Machine-learning estimates, not calculations

## HfZrO4 (Pc), Br on O's site next to La on Zr's site, an ordered alloy
estimated HSE06 results
charge-conserving binding energy for Br_O(+1) + La_Zr(-1) → Br_O–La_Zr(0): 0.46 eV

## monoclinic HfO2 (P21/c), complex of a Nb_Hf substitution and interstitial fluorine
surrogate HSE06 results
charge-neutral pair binding energy: 2.83 eV

## α-Al2O3, Na interstitial paired with interstitial C at nearest-neighbour distance
ML-estimated HSE06 results
binding energy (positive if they attract) (C_i(+4) + Na_i(+1) → C_i–Na_i(+5)): -1.16 eV

## germanium, Pt-on-Ge substitution directly beside B occupying one Ge site
estimated HSE06 results
binding energy (positive if they attract) (between neutral defects): 0.27 eV